Surrogate-model predictions

ML-predicted HSE06 predicts that the Hf_In-W_In complex in c-In2O3 has a binding energy for Hf_In(+1) + W_In(+3) → Hf_In–W_In(+4) of -0.91 eV. ML-estimated HSE06 predicts that the Zr_Si substitutional defect paired with one Zr atom in place of a host Si atom at nearest-neighbour distance in orthorhombic Si2N2O has a pair binding energy (Zr_Si(-1) + Zr_Si(-1) → Zr_Si–Zr_Si(-2)) of 0.44 eV. surrogate HSE06 gives the Sr-on-Zr substitution in the first coordination shell of Be substituting for Zr in monoclinic ZrO2 a defect-pair binding energy for Be_Zr(0) + Sr_Zr(-2) → Be_Zr–Sr_Zr(-2) of 1.71 eV. ML-estimated HSE06 predicts that the N_O substitutional defect in the first coordination shell of Li substituting for Hf in monoclinic HfO2 has a binding energy of the complex formed via Li_Hf(0) + N_O(+4) → Li_Hf–N_O(+4) of 4.06 eV.